About these data: all values are estimated by a machine-learned model of the named method and are neither calculated nor measured. Some random noise has been added.

In this work, the interfacial work of separation for the Au(001)/rutile-type OsO2(110) boundary decorated with sulfur at 1/3 monolayer coverage (remark: not checked against measurements) at the surrogate r2SCAN level is 0.5 J/m2.
If surrogate HSE06 is used for a substitutional iron dopant adjacent to a substitutional manganese dopant (Fe_{Si}–Mn_{Si}) in elemental silicon, the resulting binding energy (positive if they attract) (between neutral defects) is 1.52 eV.
Our surrogate r2SCAN estimate of the relaxed separation work (lower of the values for leaving the impurity on the film or on the substrate) for an interface holding an amount of chlorine equivalent to 1/4 ML between Co(0001) and rhombohedral oxyfluoride-type YOF(0001) (remark: not checked against measurements) is 0.1 J/m2.
Property: binding energy (positive if they attract) (between neutral defects); system: Se on N's site next to interstitial Ni in wurtzite GaN (P63mc); surrogate HSE06 value: about 0.89 eV.
Surrogate HSE06 puts the pairing energy for neutral defects (energy released on pairing) for a complex of an interstitial Mo atom and an interstitial Nb atom (Moᵢ–Nbᵢ) in Si at 0.5 eV.
Modelling the chromium-tellurium pair (CrZn–TeO) in wurtzite ZnO with surrogate HSE06, one finds that the pairing energy (neutral defects, energy cost of separating the pair) is -0.2 eV.
Here the work of separation (relaxed separated slabs minus the joined interface, per unit area, with the impurity on its preferred side) for the Cr(110)/α-MoB-type WB(112) stack with carbon at 0.17 monolayer coverage between the layers (remark: this method has passed no lab check, and failed one on pairs that react) is given by surrogate r2SCAN+rVV10 as 3.9 J/m2.
With exchange and correlation described by surrogate HSE06, the binding energy (positive if they attract) (between neutral defects) for the F–Sb complex (F<sub>Te</sub>–Sb<sub>Te</sub>) in cubic ZnTe is 1.8 eV.
The surrogate r2SCAN result for the dopant segregation energy (positive if the dopant prefers the semiconductor interior to every interface site) of Au (fcc) on Ge(111) with a single arsenic atom replacing Ge at the interface (remark: an idealized interface) is -1.2 eV.
[surrogate r2SCAN] The work of separation (relaxed separated slabs minus the joined interface, per unit area, with the impurity on its preferred side) for a film of V(110) on rock salt-type NaF(001) with 8.0e14 atoms/cm² of carbon at the interface (remark: not checked against measurements) is about 0.5 J/m2.
What does surrogate HSE06 give for the neutral-interstitial binding energy of the defect in Si made by adding platinum at an interstitial site to the GaV complex? about 4.82 eV.
System: Ag(001) bonded to fluorite-type CoSi2(111) with sulfur at 5.1 atoms per nm² in between (remark: not checked against measurements); functional: surrogate r2SCAN; work of separation (relaxed, with the impurity staying on whichever surface gives the lower energy): 0.6 J/m2.
